Wherever a method is named below, the value is a machine-learned estimate of what it would give, not a calculation or measurement. Some random noise has been added.

Surrogate HSE06 full dissociation energy (cost of separating the cluster into a vacancy and individual dopants, all neutral) for the vacancy-dopant cluster ZnBi3V in Ge (Fd-3m): 6.1 eV.
The surrogate HSE06 number for the binding energy of the added interstitial of a dopant-vacancy complex of composition P3V in Ge (Fd-3m) after capturing C at an interstitial site (remark: all defects neutral) is 2.02 eV.
Estimated neutral binding energy (referenced to the two isolated neutral defects, positive if pairing is favoured) for the nearest-neighbour pair of the Al_Si substitutional defect and Li substituting for Ge in SiGe (F-43m) (surrogate HSE06): about 1.5 eV.
For reference, the surrogate HSE06 pair binding energy (energy of the isolated neutral defects minus that of the neutral pair) for Co occupying one Ge site adjacent to the Cd-on-Ge substitution in SiGe (F-43m) is 1.1 eV.
For the vacancy-centred Bi4V cluster in Ge after capturing one N atom in an interstitial position, the interstitial binding energy (relative to the existing neutral cluster and a distant neutral interstitial, positive if bound) at the surrogate HSE06 level of theory is 0.8 eV.
The table lists the surrogate HSE06 neutral binding energy (referenced to the two isolated neutral defects, positive if pairing is favoured) for the Li_i defect and the Al interstitial side by side in Ge (Fd-3m) as about 1.22 eV.
The total binding energy obtained with surrogate HSE06 for a complex of one vacancy and one Bi and one C on adjoining lattice sites in germanium (remark: all defects neutral) is 1.7 eV.
Estimated pairwise binding energy for the first-neighbour pair formed by one Cu atom in an interstitial position and one Ni atom in an interstitial position in SiGe (remark: all defects neutral) (surrogate HSE06): 0.88 eV.
Density functional theory with surrogate HSE06 puts the pairing energy (isolated neutral defects minus neutral pair, positive if bound) for the nearest-neighbour pair of a substitutional Ba atom and C on a host lattice site in silicon at about 1.7 eV.
The surrogate HSE06 value of the total binding energy (fully separated minus clustered, neutral charge states throughout) for a single GaBe3V defect in germanium is 1.9 eV.
What does surrogate HSE06 give for the attachment energy (one extra neutral interstitial joining a neutral cluster, positive if bound) of the Al3V cluster in germanium with interstitial Cu attached? 2.39 eV.
The surrogate HSE06 association energy (energy released on pairing, with all species neutral) for the nearest-neighbour configuration of the W interstitial and the Ni-on-Si substitution in SiGe, ordered as zinc blende (the real alloy is random) is about 2.1 eV.
